Estimates, from a fitted model

# ML-estimated band gap energy [electron-volts]
Ba1.3Ca0.7AsSbSe5, 1.4
Cs0.96Rb0.04F (Fm-3m), 9.8
Fe0.16Ca0.84CuO2, 1.7
Na5Se0.3Te2.7 (I4/m, #87), 2.0
BiFe2CsO5, 1.9
Tl2AlAsS4, 2.3
In2BiP3, 0.59
Ge0.1Sn0.9Bi2Te4, 0.19
B2SeSCl2O6, 4.4
Cu3GaNd2S6, 2.2
K2ZnSe10, 1.9
KTmCdTe3, 1.8
Bi0.8SSb0.2, 0.61
WS0.5Se1.5, 1.8
La12Al10Sr8O41, 5.4
Sc2BP3Se12, 1.7
Y0.9702Sc0.0098MnI3, 2.7
MnGdFeCaO6, 1.4
Fe2Nb2P7HO24, 2.4
FeKGe3N3, 1.5
BiGdMo2S9, 1.3
ZnRb2Ge3S8 (P21/c, #14), 3.2
ErSiTe, 0.63
NdCuTe2, 0.9